Rough figures, taken from calculations and perturbed at random.

The approximate r²SCAN+rVV10 with HSE06 band edges data give the conduction band offset (MoS₂ relative to ZrS₃) for MoS2 on ZrS3 as about 0.14 eV.
At the approximate HSE06 hybrid DFT level, the energy on the substitutional site in the interior of Si relative to the main interface site for As in place of Ge or Si at the interface of Si0.5Ge0.5 on Si(001) (1.69×10¹⁴ per cm²) (remark: the alloy is an ordered stand-in) is -0.03 eV.
The entry for vacancy-assisted diffusion of substitutional Se on As sites in zincblende aluminum arsenide (charge state +2) (remark: The guest and the vacancy have formal charges of one sign, so they may repel, and be kept together only by the definition) records the approximate r2SCAN meta-GGA peak energy of the highest guest-atom jump as about 1.87 eV.
We consider diffusion of interstitial Zn in diamond-cubic carbon (charge state 0) (remark: At the lowest form the closed shell isn't the lowest electronic state; In r2SCAN, at the lowest form, the triplet lies only -0.04 eV from the closed shell before it relaxes, and no path was calculated in it), for which the approximate HSE06 hybrid DFT energy barrier for migration along [1 0 1̄] is 1.4 eV.
The interfacial interstitial energy relative to the main interface site that approximate r2SCAN meta-GGA assigns to H as an interstitial at the interface of Si0.75Ge0.25 on Si(001) (1.69×10¹⁴ per cm²) (remark: the alloy is an ordered stand-in) is about 0.02 eV.
Evaluating the E_a for diffusion for vacancy-assisted diffusion of substitutional Pt on Au sites in fcc gold with approximate r2SCAN meta-GGA gives 1.56 eV.
In this work, the charge-state transition level (6+/2+) referenced to the VBM for a substitutional N impurity at the O site paired with an O monovacancy (N_O–V_O) in rutile stannic oxide (P4₂/mnm) (remark: N_O–v_O(+6) may not be converged; the host may rearrange around N_O–v_O(+6)) at the approximate HSE06 hybrid DFT level is about 0.02 eV.
For the p-type barrier height of a Ti(101̄1) contact to 1L WSSe (S side down) (remark: this method failed a lab check: a barrier's change between two contacts, against spectra), approximate r²SCAN+rVV10 with HSE06 band edges yields 1.01 eV.
